Predictions of a model fitted to DFT for possibly hypothetical materials (not calculations).

Ni3W2O9 (nickel tungsten oxide) (R-3c, rhombohedral), substitutional Nb on the W site by ML-r2SCAN with HSE06 band edges (remark: further charges may be stable) -> (0/-1) charge transition level above the VBM 0.93 eV